| formula | symmetry | method | result |
|---|---|---|---|
| HfZr32Sn9Bi12 | R-3m | ML-r²SCAN+rVV10 | product of electrical resistivity ρ and carrier mean free path λ 29 ×10⁻¹⁶ Ω m² |
| ordered LaIn$_{0.5}$Al$_{1.5}$ | R-3m, No. 166 | ML-r2SCAN | electronic DOS at the Fermi energy 0.51 per eV per atom |